Neural-network predictions for known or invented materials (not calculations):

According to ML-r2SCAN, largely disordered La$_{3}$Pt in contact with a-SiO$_{2}$ (remark: a learned potential made the glass; this method failed a lab check) has an EWF of 3.03 eV.

At the ML-r2SCAN level, AlCr in contact with a-ZrO$_{2}$ (remark: a learned potential made the glass; this method failed a lab check) shows an EWF of 3.65 eV.

According to ML-r2SCAN, IrTc on amorphous Al2O3 with 2 O/nm² between them (remark: a learned potential made the glass; this method failed a lab check) has an EWF of 4.88 eV.

According to ML-r2SCAN, crystalline Nb$_{3}$MoC$_{4}$ in contact with a-Al$_{2}$O$_{3}$, interfacial oxygen 4.5 nm⁻² (remark: a learned potential made the glass; this method failed a lab check) has an EWF of 4.31 eV.

According to ML-r2SCAN, Os$_{3}$Sc in contact with a-HfO$_{2}$ (remark: a learned potential made the glass; this method failed a lab check) has an EWF of 3.82 eV.

At the ML-r2SCAN level, crystalline TaNbC$_{2}$ in contact with a-Al$_{2}$O$_{3}$, interfacial oxygen 4.5 nm⁻² (remark: a learned potential made the glass; this method failed a lab check) shows an EWF of 4.09 eV.

According to ML-r2SCAN, crystalline Pt3W on amorphous ZrO2 (remark: a learned potential made the glass; this method failed a lab check) has an EWF of 4.71 eV.

According to ML-r2SCAN, crystalline Mo$_{3}$Sc in contact with a-HfSiO$_{4}$, interfacial oxygen 7 nm⁻² (remark: a learned potential made the glass; this method failed a lab check) has an EWF of 4.02 eV.

According to ML-r2SCAN, Ni$_{3}$Ga in contact with a-HfO$_{2}$, interfacial oxygen 4.5 nm⁻² (remark: a learned potential made the glass; this method failed a lab check) has an EWF of 4.98 eV.

According to ML-r2SCAN, Sb$_{3}$Zn in contact with a-SiO$_{2}$ (remark: a learned potential made the glass; this method failed a lab check) has an EWF of 4.21 eV.

At the ML-r2SCAN level, AuV in contact with a-HfO$_{2}$ (remark: a learned potential made the glass; this method failed a lab check) shows an EWF of 4.13 eV.

At the ML-r2SCAN level, Si$_{3}$Co in contact with a-ZrO$_{2}$ (remark: a learned potential made the glass; this method failed a lab check) shows an EWF of 3.89 eV.